# A fitted model's guesses for real and hypothetical materials (not calculations)

Compound & Symmetry & Case & Theory & Remark & Result \\
\hline
orthorhombic Ge$_{5}$Co & Cmmm & (041) slab & ML-r2SCAN & - & workfunction 4.56 eV \\
Cu (copper) & - & tantalum dissolved at low concentration & ML-r2SCAN & - & solution energy relative to the elemental solute 1.39 eV \\
C10H8BrN3O2 & P-1 & - & an ML model of an optimally tuned hybrid & - & estimated band gap 4.52 eV \\
KLi2As & Pmmn & (010) surface, from the bulk band edges & ML-HSE06 & - & valence band maximum below the vacuum level 2.70 eV \\
a-Te$_{0.72}$As$_{0.2}$Se$_{0.08}$ & - & - & an ML model of a learned potential & - & specific mass 5.53 g/cm³ \\
orthorhombic K$_{2}$BaCdAs$_{2}$ & Pmc2$_{1}$ & - & ML-HSE06 & - & estimated band gap 0.75 eV \\
orthorhombic Cs$_{2}$MnSiO$_{4}$ & Cmc2$_{1}$ & - & ML-r²SCAN+U & - & formation energy per atom -2.43 eV atom⁻¹ \\
orthorhombic Mg$_{3}$Zn$_{16}$NiO$_{20}$ & Cmc2$_{1}$ & - & ML-r2SCAN & without LO-TO splitting & highest-frequency Γ mode without LO–TO splitting 599 cm-1 \\
Hg$_{0.25}$Zn$_{0.625}$Mg$_{0.125}$Se–Al$_{0.6875}$Ga$_{0.3125}$As$_{0.5}$P$_{0.0625}$Sb$_{0.4375}$ heterointerface, (001) orientation, at the in-plane lattice constant of InP & - & - & ML-HSE06 + spin-orbit coupling & this method failed a lab check & E$_{c}$(second layer) - E$_{c}$(first layer) 0.89 eV \\
monoclinic Pb$_{6}$AlTe$_{5}$ & C2/m & - & ML-r²SCAN+rVV10 & - & ħω_p 3.50 eV \\
monoclinic Ca$_{3}$GeO$_{5}$ & P2$_{1}$ & substitutional silver impurity at the calcium site, in the growth that favours it most & ML-r²SCAN with HSE06 band edges & further charges may be stable & formation energy with the Fermi level at midgap 0.76 eV \\
NiTiMoO6 & Pbcn & - & ML-HSE06 & - & estimated band gap 3.26 eV \\
a-Al$_{0.62}$Si$_{0.29}$Sc$_{0.09}$O$_{1.65}$ & - & - & ML-r2SCAN & a learned potential made the glass & estimated energy gap including band tails 4.34 eV \\
monoclinic Sc$_{4}$Mg$_{5}$Co$_{2}$ & P2/m & - & ML-r²SCAN, quasi-harmonic to first order & - & mean linear thermal expansion coefficient at 300 K from r2SCAN 14.9 ppm/K \\
film of largely disordered La on a-HfSiO$_{4}$ & - & - & ML-r2SCAN & a learned potential made the glass & work of adhesion W$_{ad}$ for rigid separation 3.18 J m-2 \\
orthorhombic Ca$_{4}$Ni$_{2}$Sn$_{8}$Pd$_{3}$Rh$_{3}$ & Pnnm & - & ML-r2SCAN & - & ħω_p 3.47 eV \\
orthorhombic B$_{4}$As$_{3}$P & Pmc2$_{1}$ & - & ML-r2SCAN & - & estimated band gap 1.20 eV \\
orthorhombic La$_{4}$Ni$_{3}$Au & Pmm2 & - & ML-HSE06 & - & estimated band gap 0.00 eV \\
film of orthorhombic BaPd(010) on cubic GaSb(110) & - & - & ML-r²SCAN+rVV10 with HSE06 band edges & this method failed a lab check & n-type Schottky barrier 0.52 eV \\
hexagonal HfMgSnGeF$_{12}$ & P6$_{2}$22 & - & ML-HSE06 with spin-orbit coupling & - & estimated band gap 5.88 eV \\
Li2Bi2SiS6 & Cc & - & ML-r2SCAN & - & hole effective mass m$_{h}$* 1.14 m_e \\
trigonal Mg$_{2}$GeO$_{4}$ (magnesium orthogermanate) & P$\bar{3}$m1 & (10$\bar{1}$1) slab & ML-r2SCAN & - & valence band maximum below the vacuum level 5.32 eV \\
Cmce Ga(001) on P-43m Cu3NbSe4(110) & - & - & ML-r²SCAN+rVV10 & this method failed a lab check & ideal work of separation (W$_{sep}$) 0.86 J m-2 \\
YScMg14 & F-43m & (110) surface & ML-r2SCAN & - & workfunction 3.64 eV \\
ZnTe/Zn0.75Cd0.25S0.1875Se0.125Te0.6875 on CdSe0.1875Te0.8125(001) & - & - & ML-HSE06 + spin-orbit coupling & this method failed a lab check & E$_{c}$(second layer) - E$_{c}$(first layer) -0.52 eV \\
film of cubic Nb$_{3}$Sn(110) on monoclinic TaON(100) & - & - & ML-r²SCAN+rVV10 with HSE06 band edges & this method failed a lab check & n-type Schottky barrier 0.33 eV \\
orthorhombic MnTe$_{10}$Ir$_{5}$Rh$_{2}$ & Ima2 & (130) slab & ML-r2SCAN & - & E$_{ads}$(F) from r2SCAN -0.23 eV \\
SrAuZn3 & I4mm & (213) surface & ML-r2SCAN & - & γ$_{surf}$ 0.85 J m-2 \\
LuSi/β-Ga$_{2}$O$_{3}$(100) & - & - & ML-r2SCAN & - & interfacial energy -4.46 J m-2 \\
tetragonal Pd$_{6}$AgGe & P4/mmm & Ag_Pd + Pd_Ag antisite pair, charge: 0 & ML-r2SCAN & - & formation energy of a close antisite pair -0.11 eV \\
film of cubic ScSb(100) on sillenite Bi$_{12}$GeO$_{20}$(100) & - & - & ML-r²SCAN+rVV10 with HSE06 band edges & this method failed a lab check & n-type Schottky barrier 0.53 eV \\
MgZn2In & Amm2 & (011) surface & ML-RPBE & - & hydrogen adsorption energy calculated with the RPBE functional 0.23 eV \\